Machine-learning estimates, not calculations

a film of Pm-3m ThRh3(100) on Pm-3m BaMoO3(100) was studied in estimated r2SCAN+rVV10, where its work of separation W_sep equals 3.32 J m-2.

a film of Pnma ZrPtGe(001) on Cmcm YSi(010) was studied in estimated r2SCAN+rVV10, where its work of separation W_sep equals 3.21 J m-2.

Within estimated r2SCAN+rVV10, a film of I4/mmm TiAl3(001) on Fd-3m HfW2(100) is found to have a work of separation W_sep of 4.85 J m-2.

a film of P-3m1 Pr2O2S(0001) on C2/m Ga2O3(100) was studied in estimated r2SCAN+rVV10, where its work of separation W_sep equals 0.87 J m-2.

Within estimated r2SCAN+rVV10, a film of Pnma SrNbO3(010) on I4/mmm Ba2ZrO4(001) (remark: this method failed a lab check: work of separation) is found to have a work of separation W_sep of 2.93 J m-2.

Within estimated r2SCAN+rVV10, a film of I4/mmm SrGa4(101) on Pnma NiSi(111) is found to have a work of separation W_sep of 2.39 J m-2.

a film of Pm-3n Nb3Pt(110) on I4/mmm VNi3(001) was studied in estimated r2SCAN+rVV10, where its work of separation W_sep equals 4.6 J m-2.

Within estimated r2SCAN+rVV10, a film of Fm-3m Ca(100) on P6_3/mmc PtSb(10-10) is found to have a work of separation W_sep of 1.99 J m-2.

the PbF2(111) (fluorite type)/Os(0001) interface was studied in estimated r2SCAN+rVV10 (remark: this method failed a lab check: a work of adhesion's change between two substrates), where its work of separation W_sep equals 1.04 J m-2.

a film of R-3m RbDyS2(10-11) on I-42d AgGaS2(110) was studied in estimated r2SCAN+rVV10, where its work of separation W_sep equals 0.57 J m-2.

Within estimated r2SCAN+rVV10, a film of R-3m Sb2Te2Se(0001) on Fm-3m HfO2(111) is found to have a work of separation W_sep of 0.28 J m-2.

a film of Pm-3m RuAl(111) on Pm-3m TbZn(111) was studied in estimated r2SCAN+rVV10, where its work of separation W_sep equals 4.3 J m-2.

a film of P2_1/c Co2Al9(101) on P6_3/mmc CrSb(10-10) was studied in estimated r2SCAN+rVV10, where its work of separation W_sep equals 1.81 J m-2.

a film of I4/mmm WSi2(110) on Pm-3m VIr3(111) was studied in estimated r2SCAN+rVV10, where its work of separation W_sep equals 5.24 J m-2.

Within estimated r2SCAN+rVV10, a film of P6_3/mcm Ti5Si3(10-11) on P6_3/mmc MnTe(0001) (remark: this method failed a lab check: work of separation) is found to have a work of separation W_sep of 1.69 J m-2.

Within estimated r2SCAN+rVV10, a film of P4/nmm SmSF(001) on P-4m2 Ga2AsP(112) [zincblende (110)] is found to have a work of separation W_sep of 0.52 J m-2.

Pnnm FeAs2(010) on P63mc ZnO(11-20) was studied in estimated r2SCAN+rVV10, where its work of separation W_sep equals 1.01 J m-2.

a film of Fm-3m TiN(100) on Fm-3m La(110) was studied in estimated r2SCAN+rVV10, where its work of separation W_sep equals 1.74 J m-2.

Within estimated r2SCAN+rVV10, the RuSi(110) (caesium chloride type)/K(110) interface (remark: this method has passed no lab check, and failed one on pairs that react) is found to have a work of separation W_sep of 1.14 J m-2.

a film of P4_2/mnm RuIn3(101) on Fm-3m ZrO2(110) was studied in estimated r2SCAN+rVV10, where its work of separation W_sep equals 0.93 J m-2.

Within estimated r2SCAN+rVV10, a film of Pbcn FeAl3Si2(110) on Fm-3m Ni(111) is found to have a work of separation W_sep of 4.11 J m-2.

a film of Pm-3m ZrRu(100) on I4_1/amd YSi2(101) was studied in estimated r2SCAN+rVV10, where its work of separation W_sep equals 4.68 J m-2.

Within estimated r2SCAN+rVV10, the Al-terminated Nb2AlC(0001) (211 MAX type)/Sb(0001) interface (remark: this method has passed no lab check, and failed one on pairs that react) is found to have a work of separation W_sep of 1.12 J m-2.

Within estimated r2SCAN+rVV10, a film of Fm-3m RbBr(100) on P4/nmm BiOCl(001) is found to have a work of separation W_sep of 0.17 J m-2.

Within estimated r2SCAN+rVV10, a film of I4_1/amd Sn(110) on Cmcm LaRh(111) is found to have a work of separation W_sep of 2.09 J m-2.

Within estimated r2SCAN+rVV10, I4/mcm TiSb2(101) on Fm-3m CeO2(111) (remark: this method failed a lab check: work of separation) is found to have a work of separation W_sep of 1.57 J m-2.

a film of R-3m CuRhO2(01-12) on R-3m LiRhO2(10-14) was studied in estimated r2SCAN+rVV10, where its work of separation W_sep equals 2.51 J m-2.

a film of Pm-3n Nb3Sn(100) on I-4 Zr3Te(110) was studied in estimated r2SCAN+rVV10, where its work of separation W_sep equals 3.61 J m-2.

Within estimated r2SCAN+rVV10, a film of Immm V3B4(110) on Fd-3m Ti2C(100) is found to have a work of separation W_sep of 4.2 J m-2.

Within estimated r2SCAN+rVV10, Pm-3n Nb3Au(110) on Fd-3m NdMg2(111) is found to have a work of separation W_sep of 2.97 J m-2.

Within estimated r2SCAN+rVV10, a film of P4_2/mnm Ti2N(110) on P-6m2 MoP(10-11) is found to have a work of separation W_sep of 4.44 J m-2.

Within estimated r2SCAN+rVV10, a film of P4/mmm FePt(101) on Fm-3m YB12(111) is found to have a work of separation W_sep of 4.92 J m-2.